# Predictions of a model fitted to DFT for materials that may not exist

| Formula | Space group | Functional | ⟨ε<sub>2</sub>^inter⟩ (800–2500 nm) |
|---|---|---|---|
| Y<sub>2</sub>Fe<sub>3</sub>Hg | R-3m | ML-r2SCAN | 38.5 |